Machine-learning estimates, not calculations

estimated r2SCAN+rVV10 predicts that Mo (110)/YSF (101̄0) (remark: this method failed a lab check: work of separation) has a work per unit area to separate the interface into two free surfaces of 1.28 J m-2. estimated r2SCAN+rVV10 gives CuScO₂ (101̄0)/YOF (0001) a work per unit area to separate the interface into two free surfaces of 0.94 J m-2. estimated r2SCAN+rVV10 predicts that Fm-3m HfC(100) on Cmcm HfSi2(010) has a work per unit area to separate the interface into two free surfaces of 2.78 J m-2. estimated r2SCAN+rVV10 gives P63/mmc Ti2InN(0001) on I4/mcm TiSb2(101) a work per unit area to separate the interface into two free surfaces of 3.45 J m-2. estimated r2SCAN+rVV10 gives VB (010)/cubic CdSe (111)A (remark: this method failed a lab check: work of separation) a work per unit area to separate the interface into two free surfaces of 2.15 J m-2. estimated r2SCAN+rVV10 predicts that P4/mmm TiAl(101) on I4/m Nb21S8(110) has a work per unit area to separate the interface into two free surfaces of 3.49 J m-2. estimated r2SCAN+rVV10 predicts that P21/m Pt6Si5(001) on P63/mmc NbSe2(0001) has a work per unit area to separate the interface into two free surfaces of 1.67 J m-2. estimated r2SCAN+rVV10 predicts that Co₂FeAl (111)/ZrC (100) has a work per unit area to separate the interface into two free surfaces of 3.49 J m-2.